Estimated by a model fitted to DFT

surrogate r2SCAN+rVV10 run on Ta₅N₆(0001)/TiS₂(0001) stack (remark: this method failed a lab check: work of separation) finished: W_sep = 2.43 J/m2
surrogate r2SCAN+rVV10 run on Pd₃Te₂(110)/Sm₂O₂S(0001) stack (remark: this method failed a lab check: work of separation) finished: W_sep = 0.72 J/m2
surrogate r2SCAN+rVV10 run on Ca(111)/Ta-terminated TaN(101̄1) (tungsten carbide type) (remark: this method has passed no lab check, and failed one on pairs that react) finished: W_sep = 2.28 J/m2
surrogate r2SCAN+rVV10 run on Ta(110)/FeB-type TiB(210) (remark: this method has passed no lab check, and failed one on pairs that react) finished: W_sep = 4.68 J/m2